amorphous 47.1Al<sub>2</sub>O<sub>3</sub>·21La<sub>2</sub>O<sub>3</sub>·31.9SiO<sub>2</sub> by ML-hybrid DFT (HSE06) (remark: a learned potential made the glass) → estimated band gap including tail states 5.46 eV
TmTh<sub>2</sub>Pd<sub>2</sub>AgSn<sub>3</sub> in Amm2, No. 38 by ML-r2SCAN+rVV10 → shear modulus μ 43.2 GPa
SrAl<sub>4</sub>O<sub>7</sub> (strontium dialuminate) in C2/c, No. 15, lithium-for-strontium substitution by ML-hybrid DFT (HSE06) (remark: further charges may be stable) → acceptor level (0/−) above E<sub>v</sub> 0.72 eV
film of hexagonal Zr<sub>5</sub>Al<sub>3</sub>C (10-11) on 1:2 ordered perovskite Ba<sub>3</sub>MgNb<sub>2</sub>O<sub>9</sub> (11-20) by ML-r2SCAN+rVV10 (remark: this method failed a lab check) → work of separation 1.93 J/m2
amorphous 34.2Y<sub>2</sub>O<sub>3</sub>·20.8Al<sub>2</sub>O<sub>3</sub>·33.3ZrO<sub>2</sub>·11.7Ta<sub>2</sub>O<sub>5</sub> by ML-r2SCAN+rVV10 (remark: a learned potential made the glass) → density 5.43 g/cm3
amorphous Ta<sub>82</sub>P<sub>18</sub> alloy by ML-DFT (r2SCAN) (remark: a learned potential made the glass) → density 14.86 g/cm3
Ti<sub>2</sub>MoCo in P4/mmm, No. 123, (110) face by ML-DFT (r2SCAN) → surface formation energy 2.39 J/m2
Be<sub>7</sub>SiN<sub>6</sub> in C222, No. 21 by ML-DFT (r2SCAN) → ion-clamped dielectric constant (r²SCAN) 4.40
interface of KTaO<sub>3</sub> with SrZr<sub>0.5</sub>Hf<sub>0.5</sub>O<sub>3</sub>, (001) orientation, at the in-plane lattice constant of KNbO<sub>3</sub> by an ML model of a dielectric-dependent hybrid with spin–orbit coupling (remark: this method failed a lab check) → valence band lineup (KTaO<sub>3</sub> measured from SrZr<sub>0.5</sub>Hf<sub>0.5</sub>O<sub>3</sub>) 0.23 eV
cubic PbTe (111)/rhombohedral KErS<sub>2</sub> (0001) heterojunction by ML-r2SCAN+rVV10 with HSE06 band edges (remark: 4f levels left out) → valence band lineup (PbTe measured from KErS<sub>2</sub>) 1.38 eV
amorphous 74.5SiO<sub>2</sub>·15.3MgO·8.2TiO<sub>2</sub>·2B<sub>2</sub>O<sub>3</sub> by ML-r2SCAN with HSE06's shift (remark: a learned potential made the glass; this method failed a lab check) → estimated Tauc gap energy E<sub>T</sub> 4.68 eV
P312 SrGeTeO6(0001) on I4/mmm Sr2TiO4(001) by ML-r2SCAN+rVV10 (remark: this method failed a lab check) → work of separation 0.95 J/m2